Machine-learning estimates for known or invented materials (not first-principles results):

Calculations on the (011) surface of Sr8Ga12O25(O2) [Amm2] with ML-r2SCAN yield an E_surf of 1.1 J/m^2.
With ML-r2SCAN, we obtain for Ba₄In₂Te₂S₅ [P4/mbm, #127] a direction-averaged phonon thermal conductivity of the isotopically pure crystal at room temperature from the Boltzmann transport equation with r2SCAN of 1.3 W/m-K.
With ML-r2SCAN, we obtain for MgTi₄C₅ [C2/m, #12] an intrinsic resistivity at 300 K of 22 uOhm cm.
Calculations on the (0001) surface of Mn3Ga2 [R-3m] with ML-r2SCAN yield an E_surf of 1.3 J/m^2.
Calculations on Lu₄GePt₃O₁₄ [Pmmn, #59] with ML-B3LYP yield an E_form of -2.3 eV/atom.
With ML-r2SCAN+rVV10, we obtain for a CsNaCdS₂(103) slab [I4̄m2, #119] an E_surf of 0.5 J/m^2.
Calculations on CsMoH₂Br₈ [P1̄, #2] with ML-r2SCAN+U+rVV10 yield a hole mass of 2.7 m_0.
With ML-r2SCAN+rVV10 with HSE06 band edges, we obtain for triclinic HfZrO₄(101) [baddeleyite (-101)] on a rhombohedral Bi₂Se₃(0001) substrate, fit 2 a VBM of the film relative to the substrate of -1.6 eV.
With an ML model of a dielectric-dependent hybrid + SOC, we obtain for a β-AlInₓGa₁₋ₓO₃ (x = 0.5)/β-Al₂O₃ heterostructure (substrate: β-Ga₂O₃(2̄01)) (remark: this method failed a lab check) a CBM of the second layer relative to the first layer of 1.5 eV.
With ML-r2SCAN+U, we obtain for BaSrFeSi2O7 [P-421m] (at 300 K) a lattice thermal conductivity without isotope scattering of 1.9 W/m-K.
With ML-r2SCAN+rVV10, we obtain for 1L MoSSe (Se side down) contacted by TiSe₂ an unrelaxed work of separation W_sep of 0.3 J/m^2.
Calculations on the CdTe(001)/Er interface with ML-r2SCAN yield an interfacial energy of -1.7 J/m^2.